Machine-learning estimates, not calculations

At the ML-r2SCAN+rVV10 level, a film of I4/mmm SrO₂(001) on I4/mmm Sr₄As₂O(001) shows a work of separation of 0.64 J/m².
According to ML-r2SCAN+rVV10, P213 PdGa(110) on P42/mnm RuIn3(001) (remark: this method failed a lab check: work of separation) has a work of separation of 2.44 J/m².
According to ML-r2SCAN+rVV10, the Pt₃Sn(111)–ScB₂(101̄1) interface (remark: this method has passed no lab check, and failed one on pairs that react) has a work of separation of 3.21 J/m².
According to ML-r2SCAN+rVV10, a film of P2₁/c As₂S₃(010) on Amm2 BaTiO₃(100) has a work of separation of 0.46 J/m².
According to ML-r2SCAN+rVV10, a film of P4₂/mnm CrO₂(100) on Pm3̄m VTc(100) has a work of separation of 3.92 J/m².
According to ML-r2SCAN+rVV10, Pm-3m TaIr3(100) on I41/amd WB(112) has a work of separation of 5.34 J/m².
According to ML-r2SCAN+rVV10, the Pt₃Sn(111)–NiSi(111) interface (remark: this method has passed no lab check, and failed one on pairs that react) has a work of separation of 3.12 J/m².
At the ML-r2SCAN+rVV10 level, I41md TaP(001) on Pm-3m Ti3AlC(110) shows a work of separation of 4.91 J/m².